Task: estimate the ML-RPBE result for the (11-20) facet of InRe3N6 in P-62m.
Answer: adsorption energy of atomic hydrogen at the GGA-RPBE level -1.1 eV